amorphous HfO2–Ta2O5–TiO2 (81.3 mol% HfO2, 7 mol% Ta2O5, 11.8 mol% TiO2) | ML-r²SCAN+rVV10 (remark: a learned potential made the glass) | volumetric mass density: 8.7 g/cc
amorphous In27As58P15 (at.%) | ML-r²SCAN+rVV10 (remark: a learned potential made the glass) | volumetric mass density: 5.4 g/cc
amorphous titanium aluminum tantalum oxide (Al/(Ti+Al+Ta) = 0.23, Ta/(Ti+Al+Ta) = 0.21) | ML-r²SCAN+rVV10 (remark: a learned potential made the glass) | volumetric mass density: 4.9 g/cc
amorphous (SiO2)0.611(B2O3)0.257(Al2O3)0.132 | ML-r²SCAN+rVV10 (remark: a learned potential made the glass) | volumetric mass density: 2.1 g/cc
amorphous P2O5–Al2O3 (89 mol% P2O5, 11 mol% Al2O3) | ML-r²SCAN+rVV10 (remark: a learned potential made the glass) | volumetric mass density: 2.5 g/cc
amorphous (Ta2O5)0.25(HfO2)0.387(TiO2)0.2(ZrO2)0.163 | ML-r²SCAN+rVV10 (remark: a learned potential made the glass) | volumetric mass density: 7.4 g/cc
amorphous Mg0.62Al0.38O0.48N0.48 | ML-r²SCAN+rVV10 (remark: a learned potential made the glass) | volumetric mass density: 2.9 g/cc
amorphous Hf0.4La0.37Nb0.23O0.77N0.77 | ML-r²SCAN+rVV10 (remark: a learned potential made the glass) | volumetric mass density: 7.3 g/cc